Calculated results with some random noise added

[approximate HSE06] HfZrO4 [Pc], Al at a site normally held by Hf as a nearest neighbour of C at a site normally held by O, an ordered alloy (remark: the host may rearrange around Al_Hf–C_O(+5); Al_Hf–C_O(+5) may not be converged; the host may rearrange around Al_Hf(+1); the host may rearrange around C_O(+6); C_O(+6) may not be converged): binding energy (positive if they attract) (Fermi level at the host's own trapped hole's level) = 1.8 eV
[approximate HSE06] diamond cubic Si [Fd-3m], Sn on Si's site next to interstitial Co: binding energy associated with Sn_Si(0) + Co_i(+1) → Sn_Si–Co_i(+1) = 0 eV
[approximate HSE06] beta-Ga2O3, In atom occupying a Ga site next to Zn in place of one Ga atom: binding energy (attraction positive) for In_Ga(0) + Zn_Ga(+1) → In_Ga–Zn_Ga(+1) = 0.07 eV
[approximate HSE06] monoclinic HfO2 [P21/c], Al substituting for Hf next to a single F interstitial (remark: Al_Hf–F_i(0) can rearrange into a lower defect; Al_Hf–F_i can rearrange into a lower defect; the host may rearrange around F_i(0); F_i can rearrange into a lower defect): binding energy of the neutral pair = 2.6 eV
[approximate HSE06] wurtzite ZnO, complex of Cu replacing a Zn atom and substitutional In on the Zn sublattice: energy gain upon Cu_Zn(0) + In_Zn(+1) + e⁻ → Cu_Zn–In_Zn(0) = 0.09 eV
[approximate HSE06] wurtzite AlN, nearest-neighbor pair of substitutional zirconium on the aluminum sublattice and a zirconium atom occupying an aluminum site: energy released by the reaction Zr_Al(-1) + Zr_Al(-1) → Zr_Al–Zr_Al(-2) = 1.33 eV
[approximate HSE06] α-quartz SiO2, complex of Mg replacing a Si atom and a Li atom at an interstitial site (remark: the host may rearrange around Mg_Si(0)): reaction energy gain for Mg_Si(0) + Li_i(+1) → Mg_Si–Li_i(+1) = 0.37 eV
[approximate HSE06] hexagonal La2O3 [P-3m1], Al on the La sublattice next to the Y-on-La substitution: stabilization energy of the pair in Al_La(0) + Y_La(0) → Al_La–Y_La(0) = -0.02 eV
[approximate HSE06] zinc-blende GaP [F-43m], Zn on Ga's site next to a vacancy of Ga (remark: Zn_Ga–v_Ga(-1) can rearrange into a lower defect; the host may rearrange around Zn_Ga–v_Ga(-1); Zn_Ga–v_Ga can rearrange into a lower defect; v_Ga can rearrange into a lower defect): energy released by the reaction Zn_Ga(-1) + v_Ga(0) → Zn_Ga–v_Ga(-1) = 0.02 eV
[approximate HSE06] fluorite CaF2, La on Ca's site next to La on Ca's site: binding energy of the complex formed via La_Ca(+1) + La_Ca(+1) → La_Ca–La_Ca(+2) = -0.25 eV
[approximate HSE06] 4H-carborundum, vanadium-for-Si substitution neighboring a Cl-for-C substitution: complex binding energy (positive if bound) for (Cl_C-vanadium_Si)⁰ formed from Cl_C⁺¹ + vanadium_Si⁻¹ = 1.86 eV
[approximate HSE06] cassiterite (SnO2), aluminum substituting for tin next to a Nb_Sn substitution: binding energy of the +1 complex = 0.48 eV
[approximate HSE06] bixbyite In2O3 [Ia-3], nearest-neighbor pair of titanium on the indium site and tin at an indium site: energy released by the reaction Sn_In(+1) + Ti_In(+1) → Sn_In–Ti_In(+2) = -0.23 eV
[approximate HSE06] rhombohedral perovskite LaAlO3, first-neighbour pair formed by the N_O substitutional defect and substitutional Mg on the Al site: binding energy (positive if they attract) (Mg_Al(-1) + N_O(+4) → Mg_Al–N_O(+3)) = 1.18 eV
[approximate HSE06] monoclinic ZrO2 [P21/c], Sc on Zr's site next to Ta on Zr's site: charge-neutral pair binding energy = 4.58 eV
[approximate HSE06] 2H-WSe2, vacant Se site and Cl at a site normally held by Se on neighbouring sites: binding energy of the pair in charge state -1 = 0.85 eV
[approximate HSE06] zinc-blende GaAs [F-43m], one In atom in place of a host Ga atom adjacent to the Se-on-As substitution: energy lowering upon pairing, In_Ga(0) + Se_As(+1) → In_Ga–Se_As(+1) = 0.18 eV
[approximate HSE06] bromellite (BeO), nearest-neighbor pair of F on the O site and a F_O substitution (remark: F_O–F_O(-4) may not be converged; the host may rearrange around F_O–F_O(-4); some electrons of F_O(-3) may be the host's own): binding energy (positive if they attract) (F_O(-3) + F_O(-1) → F_O–F_O(-4)) = 1.44 eV
[approximate HSE06] beta-Si3N4, C on Si's site next to O on N's site: equilibrium binding energy at the valence band's top = 1.1 eV
[approximate HSE06] diamond-cubic Ge [Fd-3m], Sb substituting for Ge paired with an extra, interstitial O atom: reaction energy gain for Sb_Ge(+1) + O_i(0) → Sb_Ge–O_i(+1) = -0.09 eV
[approximate HSE06] alpha-Al2O3, complex of Ga substituting for Al and one Mg atom in place of a host Al atom at nearest-neighbour separation: fixed-charge binding energy (q = +1) = 0.19 eV
[approximate HSE06] diamond, sulfur in place of one carbon atom beside boron at a carbon site: defect-pair binding energy for B_C(-1) + S_C(+1) → B_C–S_C(0) = 1.9 eV
[approximate HSE06] cubic Y2O3, Al at a site normally held by Y paired with a vacancy left by a missing O atom at nearest-neighbour distance: energy lowering upon pairing, Al_Y(-1) + v_O(-1) → Al_Y–v_O(-2) = 0.76 eV
[approximate HSE06] periclase (MgO), Na_Mg substitutional defect as a nearest neighbour of one F atom in place of a host O atom: binding energy (positive if they attract) (between neutral defects) = 6.85 eV
[approximate HSE06] wurtzite GaN, complex of arsenic at a nitrogen site and a Zn_Ga substitution (remark: As_N–Zn_Ga can rearrange into a lower defect): fixed-charge binding energy for As_N(0) + Zn_Ga(-1) → As_N–Zn_Ga(-1) = -0.07 eV
[approximate HSE06] HfSiO4 [I41/amd], Al in place of one Si atom next to substitutional P on the Si sublattice: association energy for Al_Si(-1) + P_Si(+1) → Al_Si–P_Si(0) = 0.57 eV
[approximate HSE06] quartz-type GeO2, Y_Ge substitution beside Y in place of one Ge atom (remark: Y_Ge–Y_Ge(-2) has rearranged away from the named sites; Y_Ge can rearrange into a lower defect): complex binding energy with E_F at the conduction band's bottom = 0.08 eV
[approximate HSE06] zinc-blende SiGe [F-43m], P on Ge's site next to a vacancy of Si, an ordered alloy: stabilization energy of the pair in P_Ge(+1) + v_Si(-3) → P_Ge–v_Si(-2) = 1.9 eV
[approximate HSE06] zinc-blende InP, nearest-neighbor pair of P at an In site and substitutional Mg on the In sublattice: fixed-charge binding energy (q = 0) = 0.44 eV
[approximate HSE06] 2H-WS2 [P63/mmc], Mo_W-H_i complex: pair binding energy at total charge 0 = 0.25 eV
[approximate HSE06] c-BN, one Si atom in place of a host B atom paired with H at an interstitial site at nearest-neighbour distance: neutral binding energy = 4.25 eV